Q: What does ML-r²SCAN give for Sr7Ti5Cu14Sb14P3 in No. 139?
A: The absorption cross section per unit volume of a small sphere in water from 400 to 700 nm is 13.5 μm²/μm³.

Q: What does ML-r²SCAN+rVV10 give for PdAlSe2 in R3m?
A: The N(E_F) including spin-orbit coupling is 0.385 per eV per atom.

Q: What does ML-r²SCAN shifted to the HSE06 gap give for K4ThU2GeO12 in No. 84?
A: The n at 589 nm is 1.92.

Q: What does ML-r²SCAN shifted to the HSE06 gap give for BaSb2O3(VO4)2 in R-3m?
A: The optical absorption edge at 1 μm⁻¹ (direct transitions only) is 4.52 eV.